Within ML-r2SCAN meta-GGA, KMnPt₂O₈ (space group P3̄m1) is found to have a volume of 14.8 Å³ per atom. As₂MgS₄ (space group C2/m) was studied in ML-r2SCAN meta-GGA, where its vibrational free energy (50 K) equals 37.7 meV/atom. YGaPt₂ (space group Amm2) was studied in ML-r2SCAN meta-GGA, where its interband ε2 (3 eV) equals 12.7. LiZn4Sb11 (space group Pm-3m) was studied in ML-r2SCAN meta-GGA, where its cohesive energy equals 2.23 eV/atom. FrAu₂ (space group Fd3̄m) was studied in ML-r2SCAN meta-GGA, where its formation energy with spin-orbit coupling equals -0.27 eV/atom. Within ML-r²SCAN+rVV10, SnO₂-In₂O₃-HfO₂ glass (molar ratio 65.4:23.5:11.1) (remark: a learned potential made the glass) is found to have a mean bond length of 2.104 Å. A neutral Al vacancy (V(Al)) in NdAlSb₂ (space group I4̄2d) was studied in ML-r2SCAN meta-GGA (remark: 4f moments left out), where its change of the net moment by a vacancy equals 0.004 μB. Within ML-r²SCAN+rVV10, the SnAs₂O₃Cl₈(010) surface (space group P1̄) is found to have a predicted gap at face of 3.19 eV. Within ML-r2SCAN meta-GGA, VRuSi (space group Ima2) is found to have a permittivity at 633 nm (ε2) of 31.1. Mn₁₂Ga₄Co₁₅BRu₂ (space group R3m) was studied in ML-r2SCAN meta-GGA, where its elastic constant (C33) equals 360 GPa. Ba2Ta2S7 (space group C2/m) was studied in ML-r²SCAN+rVV10 shifted to the HSE06 gap, where its onset of direct absorption at 1 per μm equals 3.11 eV. Within ML-r2SCAN meta-GGA, Sc₄Os₃In (space group Cmmm) is found to have a volume of 17.7 Å³ per atom.